Machine-learning estimates, not calculations

- BaAgP (101̄0) with an YPd₃ (100) overlayer: estimated r²SCAN+rVV10 (remark: this method failed a lab check: work of separation) interface separation energy 1.87 J/m2
- I41/amd Mo2N(101) on Cmcm TlI(010): estimated r²SCAN+rVV10 (remark: this method failed a lab check: work of separation) interface separation energy 1.28 J/m2
- Pnma PtGe(001) on Fm-3m BaO(100): estimated r²SCAN+rVV10 (remark: this method failed a lab check: work of separation) interface separation energy 1 J/m2
- TiN(001) on Sr-ended SrHfO3(101) (orthorhombic perovskite structure): estimated r²SCAN+rVV10 (remark: this method failed a lab check: a work of adhesion's change between two substrates) work of interfacial separation per unit area 1.05 J/m2
- gold (111) with a monoclinic molybdenum dioxide (101̄) overlayer: estimated r²SCAN+rVV10 interface separation energy 0.64 J/m2
- calcium molybdate (001) with a lead (100) overlayer: estimated r²SCAN+rVV10 (remark: this method failed a lab check: work of separation) interface separation energy 0.37 J/m2
- scandium monogermanide (010) with an Ir₃Si (110) overlayer: estimated r²SCAN+rVV10 interface separation energy 4.79 J/m2
- titanium (101̄0) with a Co₂MnGe (110) overlayer: estimated r²SCAN+rVV10 interface separation energy 4.6 J/m2
- Pna21 MgGeN2(010) on F-43m ZnS(100): estimated r²SCAN+rVV10 interface separation energy 1.71 J/m2
- indium arsenide (111)A with a Mg₄Ta₂O₉ (0001) overlayer: estimated r²SCAN+rVV10 interface separation energy 0.66 J/m2
- praseodymium dihydride (110) with a Hf₅Te₄ (110) overlayer: estimated r²SCAN+rVV10 interface separation energy 1.06 J/m2
- tantalum (110) with a titanium monoboride (210) overlayer: estimated r²SCAN+rVV10 interface separation energy 4.68 J/m2